Output of a DFT surrogate for known or invented materials (not simulated directly)

ML-r2SCAN+rVV10 gives the interface between Cu3Au(111) and sinoite-structured Si2N2O(110) (remark: this method failed a lab check) a work of separation W_sep of 1.55 J/m2. ML-r2SCAN+rVV10 gives the interface between CoAl(110) and B-type pentoxide-structured Nb2O5(111) (remark: this method failed a lab check) a work of separation W_sep of 1.27 J/m2. ML-r2SCAN+rVV10 gives the interface between Co(0001) and α-MoB-structured MoB(110) (remark: this method failed a lab check) a work of separation W_sep of 4.12 J/m2. ML-r2SCAN+rVV10 predicts that the interface between Pd(001) and TaN(10−11) (ε-TaN type) (remark: this method failed a lab check) has a work of separation W_sep of 3.79 J/m2.